Approximate values: calculated results with some random noise added.

With approximate r2SCAN+rVV10 with HSE06 band edges, the conduction offset (film less substrate) for an I-42d CuGaSe$_{2}$(103)/Cmcm Sr$_{3}$Sn$_{2}$O$_{7}$(001) junction is about -0.3 eV.
When a F-43m GaP(110)/Fm-3m GeTe(100) junction is treated with approximate r2SCAN+rVV10 with HSE06 band edges, the conduction offset (film less substrate) is about 0.8 eV.
This section concerns an I-42d ZnSnP$_{2}$(100)/Pm-3m PbTiO$_{3}$(100) junction, whose conduction offset (film less substrate) in approximate r2SCAN+rVV10 with HSE06 band edges is about -0.61 eV.
For Pca21 PtGeSe(010) on P63/mmc SrCuAs(10-10), the conduction offset (film less substrate) expected from approximate r2SCAN+rVV10 with HSE06 band edges is about -0.4 eV.
As for an I4/mmm Sr$_{4}$P$_{2}$O(001)/P2$_{1}$/m HfSe$_{3}$(001) junction, the conduction offset (film less substrate) with approximate r2SCAN+rVV10 with HSE06 band edges comes out at 1.33 eV.
This section concerns a R-3 CaSnF$_{6}$(01-12)/P2$_{1}$/c La$_{2}$Si$_{2}$O$_{7}$(001) junction, whose conduction offset (film less substrate) in approximate r2SCAN+rVV10 with HSE06 band edges is -2.5 eV.
For the conduction offset (film less substrate) of a F-43m AlAs(110)/F-43m AgI(110) junction, approximate r2SCAN+rVV10 with HSE06 band edges yields -0.1 eV.
The approximate r2SCAN+rVV10 with HSE06 band edges data give the conduction offset (film less substrate) for a Pnma LaInO$_{3}$(110)/P-3m1 MgAl$_{2}$C$_{2}$(0001) junction as about -0.71 eV.
The conduction offset (film less substrate) that approximate r2SCAN+rVV10 with HSE06 band edges assigns to I-42d AgAlS2(101) on Amm2 BaTiO3(010) is about 2.01 eV.
The table lists the approximate r2SCAN+rVV10 with HSE06 band edges conduction offset (film less substrate) for an I-42d CuBSe$_{2}$(110)/Fdd2 Ba$_{3}$P$_{4}$(010) junction as 0.4 eV.
For the conduction offset (film less substrate) of a P-3m1 Pr$_{2}$O$_{2}$S(0001)/Cmce LaOS(110) junction (remark: 4f levels left out), approximate r2SCAN+rVV10 with HSE06 band edges yields 0.8 eV.
As for a R-3m YOF(0001)/Fm-3m PbS(111) junction, the conduction offset (film less substrate) with approximate r2SCAN+rVV10 with HSE06 band edges comes out at about 2.2 eV.
